Predictions of a model fitted to DFT for real and hypothetical materials

When amorphous Pb₀.₇₆Zr₀.₂₄Ox is calculated with ML-r²SCAN (remark: a learned potential made the glass), the static relative permittivity ε_r is 21.